Surrogate-model predictions

Formula, Theory, Remark, Work of separation [J/m²]
CeO2(110) (fluorite structure) with a Ni(111) overlayer, ML-r2SCAN+rVV10, this method failed a lab check: a work of adhesion's change between two substrates, 1.65
P63/m Nb3Se4(10-10) on Fm-3m Tl2PtCl6(100), ML-r2SCAN+rVV10, this method failed a lab check: work of separation, 0.89
P-3m1 Nd2O2S(0001) on P63mc CdS(10-10), ML-r2SCAN+rVV10, -, 0.92
Pnma Ca2GeO4(100) on P21/c HfO2(10-1), ML-r2SCAN+rVV10, -, 2.05
NbC(100) [Fm-3m]/CrB(010) [Cmcm] interface, ML-r2SCAN+rVV10, -, 3.8
I4/mmm In(101) on Fddd Ag2SO4(001), ML-r2SCAN+rVV10, this method failed a lab check: work of separation, 0.88
YAg(110) [Pm-3m]/Mo(110) [Im-3m] interface, ML-r2SCAN+rVV10, -, 3.17
TaO2(100) [P42/mnm]/PdGe(011) [Pnma] interface, ML-r2SCAN+rVV10, -, 0.79
P-3m1 SiTe2(01-11) on Pmmn TaNi3(010), ML-r2SCAN+rVV10, -, 3.5
V(110) [Im-3m]/LaOCl(001) [P4/nmm] interface, ML-r2SCAN+rVV10, this method failed a lab check: work of separation, 0.88
Nb(110) on YTaO4(−111) (M′-fergusonite structure), ML-r2SCAN+rVV10, this method failed a lab check: a work of adhesion's change between two substrates, 1.85
Im-3m Na(110) on P21/c Pb2O3(10-1), ML-r2SCAN+rVV10, this method failed a lab check: work of separation, 2.13
ZrGe(010) [Pnma]/K3OI(100) [Pm-3m] interface, ML-r2SCAN+rVV10, this method failed a lab check: work of separation, 1.85
Pm-3m AuZn(111) on Pnnm RuP2(010), ML-r2SCAN+rVV10, this method failed a lab check: work of separation, 1.82
N-terminated TaN(11−21) (ε-TaN structure) with a Re(0001) overlayer, ML-r2SCAN+rVV10, "this method has passed no lab check, and failed one on pairs that react", 3.55
OsSb2(010) [Pnnm]/BaSiF6(11-20) [R-3m] interface, ML-r2SCAN+rVV10, -, 0.26
Co(10-10) [P63/mmc]/CuAl(10-1) [C2/m] interface, ML-r2SCAN+rVV10, -, 3.92
Fm-3m LiBr(110) on P-3m1 BaMg2P2(0001), ML-r2SCAN+rVV10, -, 0.45
V3S(101) [I-42m]/ZnPtF6(01-12) [R-3] interface, ML-r2SCAN+rVV10, this method failed a lab check: work of separation, 3.44
BaAu2P4(011) [Fddd]/Ca3SiO(110) [Pnma] interface, ML-r2SCAN+rVV10, -, 1.68
WC(11-20) [P-6m2]/KPrS2(10-14) [R-3m] interface, ML-r2SCAN+rVV10, this method failed a lab check: work of separation, 1.27
Sm2O2S(01-11) [P-3m1]/MnSe(100) [Fm-3m] interface, ML-r2SCAN+rVV10, -, 1
TaSi2(10-10) [P6422]/Hf3Si2(111) [P4/mbm] interface, ML-r2SCAN+rVV10, -, 3.71
Pt3Ge(101) [I4/mcm]/ScPt3(100) [Pm-3m] interface, ML-r2SCAN+rVV10, -, 3.79